monoclinic K6Zr2O7 [C2/c, #15] was studied in ML-r2SCAN meta-GGA, where its arithmetic mean of the phonon frequencies equals 249 cm-1.

Within ML-r2SCAN meta-GGA, triclinic V2W2O11 [P-1, #2] is found to have an arithmetic mean of the phonon frequencies of 404 cm-1.

Within ML-r²SCAN+U, rhombohedral LiIrO2 [R-3m, #166] is found to have an arithmetic mean of the phonon frequencies of 353 cm-1.

monoclinic SrLa2 [C2/c, #15] was studied in ML-r2SCAN meta-GGA, where its arithmetic mean of the phonon frequencies equals 72.4 cm-1.

La4Pr2Ag6GeTe10 [C2/m] was studied in ML-r²SCAN+rVV10, where its arithmetic mean of the phonon frequencies equals 93 cm-1.

triclinic Cu2MoO5 [P-1, #2] was studied in ML-r2SCAN meta-GGA, where its arithmetic mean of the phonon frequencies equals 355 cm-1.

trigonal CaPtWO6 [P312, #149] was studied in ML-r2SCAN meta-GGA, where its arithmetic mean of the phonon frequencies equals 377 cm-1.

Within ML-r²SCAN+rVV10, C6H9N3S3 [P63/m] is found to have an arithmetic mean of the phonon frequencies of 1070 cm-1.

cubic ZnF2 [Fm-3m, #225] was studied in ML-r2SCAN meta-GGA, where its arithmetic mean of the phonon frequencies equals 258 cm-1.

Within ML-r²SCAN+U, rhombohedral NaGa4Fe3Cl2O12 [R3m, #160] is found to have an arithmetic mean of the phonon frequencies of 351 cm-1.

Within ML-r²SCAN+rVV10, monoclinic CaMg16Cd7Cl42F6 [P21/c, #14] is found to have an arithmetic mean of the phonon frequencies of 190 cm-1.

Within ML-r²SCAN+rVV10, cubic Au3Ge5P6 [I-43m, #217] is found to have an arithmetic mean of the phonon frequencies of 213 cm-1.